Compound & Space group & Method & Elastic constant C12 [GPa] \\
\hline
MoRhP2 & P6_3/mmc & ML-r2SCAN meta-GGA & 156 \\